Sc<sub>3</sub>AlSe<sub>6</sub> (R-3, No. 148) by ML-r²SCAN0 => static dielectric constant 17
ScMgNi<sub>4</sub> (F-43m, No. 216) by ML-DFT (r2SCAN) => plasma energy ħω_p 3.9 eV